Properties predicted by machine learning for known or invented materials

ML-HSE run on Be2(BO3)(NO3) (space group P1, no. 1) finished: predicted energy gap = 5.30 eV
ML-r²SCAN run on β-W, dilute Ba solute finished: enthalpy of solution from the pure element = 7.35 eV
ML-r2SCAN+rVV10 with HSE06 band edges run on RbInSe2 (space group I4/mcm, no. 140), As_Se (remark: further charges may be stable) finished: E(0/-) - E_VBM = 1.37 eV
ML-HSE run on PbLaO2Cl (space group I4mm, no. 107), C_O (remark: further charges may be stable) finished: E(0/-) - E_VBM = 2.36 eV
ML-r²SCAN run on Ca2PdGa (space group Fm-3m, no. 225), (311)-oriented surface finished: surface energy σ = 0.72 J m⁻²
ML-HSE run on Cu16Co7CrCa8Se24S8 (space group P1, no. 1) finished: predicted energy gap = 0.16 eV
ML-r2SCAN+U+rVV10 run on CdI2 (space group C2/m), at 300 K finished: lattice thermal conductivity without isotope scattering = 0.79 W/mK
ML-r²SCAN run on RhPt3 (space group Pmmn), (021) surface finished: surface energy σ = 1.84 J m⁻²
an ML model of a learned potential run on non-crystalline Al–Si–La–O (24.3 at.% Al, 9.9 at.% Si, 3.8 at.% La and 62 at.% O) finished: mass density = 3.15 g/cm^3
an ML model of a learned potential run on amorphous As4Ge3Si4S89 finished: mass density = 2.05 g/cm^3
ML-r²SCAN run on ScZrRuRh (space group P4mm, no. 99) finished: plasma energy = 3.56 eV
an ML model of a dielectric-dependent hybrid with spin–orbit coupling run on PbHfO3/K0.5Ag0.5Ta0.75Sb0.25O3 interface grown on Ba0.5Pb0.5TiO3(001) (remark: this method failed a lab check) finished: conduction-band edge of the second layer above that of the first layer = -0.10 eV
ML-HSE run on Ge3W2O12 (space group P21/c) finished: predicted energy gap = 3.64 eV
ML-r2SCAN with HSE06's shift run on non-crystalline ZrAsTe (atomic ratio Zr:As:Te = 32:20:48) (remark: a learned potential made the glass; this method failed a lab check) finished: predicted Tauc band gap = 1.30 eV
ML-r2SCAN+rVV10 run on CsRb2SbAsIr (space group P21/c) finished: electron effective mass = 0.95 m₀
ML-r²SCAN run on Zr2WN4 (space group Cm), (510) surface finished: VBM depth below vacuum = 3.80 eV